compound & method & remark & work of adhesion W$_{ad}$ for rigid separation [J m⁻²] \\
\hline
a-Al$_{2}$O$_{3}$ with a W$_{3}$Si metal gate & ML-r²SCAN & a learned potential made the glass & 1.56 \\
a-HfSiO$_{4}$ with a crystalline TiZrN$_{2}$ metal gate & ML-r²SCAN & a learned potential made the glass & 1.33 \\
a-ZrO$_{2}$ with an AlBa metal gate & ML-r²SCAN & a learned potential made the glass & 2.19 \\
Cd3Tl on amorphous HfO2 & ML-r²SCAN & a learned potential made the glass & 0.44 \\
a-HfSiO$_{4}$ with a crystalline HfNbN$_{2}$ metal gate, with 4.5 O/nm² at the interface & ML-r²SCAN & a learned potential made the glass & 3.47 \\
a-HfSiO$_{4}$ with a NbSi metal gate, with 7 O/nm² at the interface & ML-r²SCAN & a learned potential made the glass & 1.58 \\
a-ZrO$_{2}$ with a NiPb metal gate & ML-r²SCAN & a learned potential made the glass & 0.19 \\
a-SiO$_{2}$ with an AlPd metal gate & ML-r²SCAN & a learned potential made the glass & 0.47 \\
a-HfO$_{2}$ with a crystalline HfMoC$_{2}$ metal gate, with 2 O/nm² at the interface & ML-r²SCAN & a learned potential made the glass & 3.74 \\
a-HfO$_{2}$ with a NiSc metal gate, with 4.5 O/nm² at the interface & ML-r²SCAN & a learned potential made the glass & 3.80 \\
Ag3Ir on amorphous Al2O3 & ML-r²SCAN & a learned potential made the glass & 0.61 \\
a-ZrO$_{2}$ with a Cd$_{3}$Al metal gate & ML-r²SCAN & a learned potential made the glass & 1.05 \\
a-Al$_{2}$O$_{3}$ with a Mg$_{3}$Hf metal gate, with 4.5 O/nm² at the interface & ML-r²SCAN & a learned potential made the glass & 2.53 \\
a-ZrO$_{2}$ with a WZr metal gate & ML-r²SCAN & a learned potential made the glass & 3.81 \\
a-SiO$_{2}$ with a largely disordered Ca$_{3}$Al metal gate & ML-r²SCAN & a learned potential made the glass & 3.36 \\
a-ZrO$_{2}$ with a LuRh metal gate & ML-r²SCAN & a learned potential made the glass & 3.53 \\
a-HfSiO$_{4}$ with a largely disordered LuPt metal gate & ML-r²SCAN & a learned potential made the glass & 2.76 \\
a-Al$_{2}$O$_{3}$ with a V$_{3}$Bi metal gate, with 4.5 O/nm² at the interface & ML-r²SCAN & a learned potential made the glass & 1.54 \\
CuMo on amorphous Al2O3 & ML-r²SCAN & a learned potential made the glass & 1.36 \\
a-HfO$_{2}$ with a La$_{3}$V metal gate & ML-r²SCAN & a learned potential made the glass & 3.22 \\
a-HfO$_{2}$ with a crystalline Mo$_{3}$Ta metal gate, with 4.5 O/nm² at the interface & ML-r²SCAN & a learned potential made the glass & 2.98 \\
a-HfO$_{2}$ with a largely disordered CrHf metal gate & ML-r²SCAN & a learned potential made the glass & 4.16 \\
In3Ni on amorphous HfSiO4 & ML-r²SCAN & a learned potential made the glass & 0.24 \\
Co3Ti on amorphous SiO2 & ML-r²SCAN & a learned potential made the glass & 1.71 \\